Estimated by a model fitted to DFT

Task: estimate the estimated HSE06 result for As in place of one Ge atom paired with a Na atom at an interstitial site in Ge-I (remark: shallow levels aren't counted).
Answer: +2/0 level, VBM-referenced 0.54 eV

Task: estimate the surrogate HSE06 result for Ta on Al's site next to Y on Al's site in alpha-Al2O3 [R-3c] (remark: shallow levels aren't counted).
Answer: charge transition level (-2/-3) below the conduction band minimum 0.14 eV

Q: What does ML-HSE06 give for P on O's site next to a vacancy of O in β-Ga2O3 [C2/m]?
A: The pair binding energy (P_O(-1) + v_O(0) → P_O–v_O(-1)) is 0.41 eV.

Task: estimate the ML-estimated HSE06 result for the first-neighbour pair formed by one Fe atom in place of a host Si atom and Y occupying one Hf site in zircon-type HfSiO4 (remark: shallow levels aren't counted).
Answer: (-1/-2) level measured from the valence band maximum 2.22 eV

Q: What does estimated HSE06 give for a zirconium atom occupying a hafnium site beside an Ag_Hf substitution in polar orthorhombic HfO2?
A: The binding energy of the pair in charge state 0 is 0.06 eV.

Q: What does ML-HSE06 give for a nearest-neighbor pair of interstitial K and substitutional O on the N sublattice in β-Si3N4 [P63/m] (remark: shallow levels aren't counted)?
A: The +2/0 level, VBM-referenced is 2.91 eV.

Q: What does estimated HSE06 give for F on N's site next to interstitial Li in cubic BN?
A: The fixed-charge binding energy (q = +3) is -1.56 eV.

Task: estimate the estimated HSE06 result for substitutional aluminum on the silicon sublattice next to an extra, interstitial fluorine atom in orthorhombic Si2N2O (remark: shallow levels aren't counted).
Answer: E(-2/-4) − E_VBM 6.59 eV